ML-r2SCAN meta-GGA predicts that Sr2AgNpO6 in C2/m has a hole density-of-states effective mass of 4.2 m0. ML-r2SCAN+rVV10 gives RbTl2VS4 in I-42m a hole density-of-states effective mass of 1.92 m0. ML-r2SCAN+rVV10 gives TlAs4O6I in P6/mmm a hole density-of-states effective mass of 2.15 m0. ML-r2SCAN+U gives CoFe3(PO4)4 in Pm a hole density-of-states effective mass of 4.3 m0. ML-r2SCAN+rVV10 predicts that C5H15NO7V2 in P-1 has a hole density-of-states effective mass of 12.8 m0. ML-r2SCAN meta-GGA predicts that RhP3O9 in Cc has a hole density-of-states effective mass of 9.2 m0. ML-r2SCAN meta-GGA predicts that Na4Sn3F10 in C2/c has a hole density-of-states effective mass of 4.8 m0. ML-r2SCAN+U gives Ca3MnV10O22 in P-1 a hole density-of-states effective mass of 5.9 m0. ML-r2SCAN meta-GGA predicts that Sr2ScAg5S6 in C2/m has a hole density-of-states effective mass of 1.22 m0. ML-r2SCAN+rVV10 predicts that Hg2(O2)F4 in C2/m has a hole density-of-states effective mass of 8.2 m0. ML-r2SCAN+rVV10 predicts that CuIn5S6 in P21/m has a hole density-of-states effective mass of 1.74 m0. ML-r2SCAN+U predicts that BaNiF5 in R3m has a hole density-of-states effective mass of 5.9 m0. ML-r2SCAN+rVV10 predicts that MgBe3Te4 in Pm has a hole density-of-states effective mass of 1.04 m0. ML-r2SCAN+rVV10 predicts that Zn4MnTe5 in P3m1 has a hole density-of-states effective mass of 1.77 m0. ML-r2SCAN meta-GGA gives ScHfF7 in P21/c a hole density-of-states effective mass of 16.2 m0. ML-r2SCAN meta-GGA predicts that AgHg2GaS4 in I-4 has a hole density-of-states effective mass of 1.52 m0.